Approximate values from a learned model for known or invented materials (not first-principles results):

ML-r²SCAN+rVV10 gives the (120) surface of Li2Ag8Pb5Ca5S20 in I-4 an ionization potential of 5.16 eV. ML-r²SCAN predicts that NaMgZnAlTe4(121) in I-4 has an ionization potential of 5.43 eV. ML-r²SCAN+rVV10 predicts that MgBe3Te4(001) in I-42m has an ionization potential of 5.66 eV. ML-r²SCAN predicts that the (11-20) surface of BGaSb2 in R3m has an ionization potential of 4.69 eV. ML-r²SCAN gives the (0001) surface of BaCr2O6 in P-31m an ionization potential of 3.02 eV. ML-r²SCAN+rVV10 gives LuOAt(102) in P4/nmm an ionization potential of 4.97 eV. ML-r²SCAN gives KBeTe2(001) in I-42d an ionization potential of 4.12 eV. ML-r²SCAN gives YGa3Sb4(210) in Pmn21 an ionization potential of 4.64 eV. ML-r²SCAN gives HfGe5O12(100) in Cmmm an ionization potential of 8.07 eV. ML-r²SCAN+rVV10 gives the (120) surface of Zn3Ru8Te19 in Pmn21 an ionization potential of 4.76 eV. ML-r²SCAN predicts that the (103) surface of Na3Ba2TaO6 in Fddd has an ionization potential of 3.60 eV. ML-r²SCAN gives CsF(001) in P4/nmm an ionization potential of 5.46 eV. ML-r²SCAN+U gives Cr2O3(11-20) in R-3c an ionization potential of 5.66 eV. ML-r²SCAN+rVV10 gives the (001) surface of BaBi2SnS6 in C2/c an ionization potential of 5.39 eV. ML-r²SCAN gives RbEu(SO4)2(110) in C2/c an ionization potential of 6.99 eV. ML-r²SCAN predicts that CaAl2SiO6(22-1) in Cc has an ionization potential of 6.72 eV. ML-GGA-PBEsol predicts that the (10-14) surface of La2MgGeO6 in R-3 has an ionization potential of 6.27 eV. ML-r²SCAN gives NaCaSb(100) in Pnma an ionization potential of 2.84 eV. ML-r²SCAN+rVV10 gives the (010) surface of Na3GaAs2 in Ibam an ionization potential of 3.02 eV. ML-r²SCAN predicts that Be2SiO4(110) in I-4 has an ionization potential of 8.15 eV. ML-r²SCAN predicts that PbTb2O4(010) in C2/m (remark: 4f levels left out) has an ionization potential of 4.83 eV. ML-r²SCAN+rVV10 predicts that Al2SF4(10-17) in R-3m has an ionization potential of 7.33 eV. ML-r²SCAN+rVV10 gives the (201) surface of KTlSiTe2S in C2/m an ionization potential of 4.76 eV. ML-r²SCAN predicts that the (130) surface of Gd2CdMoO7 in Cmmm has an ionization potential of 5.92 eV.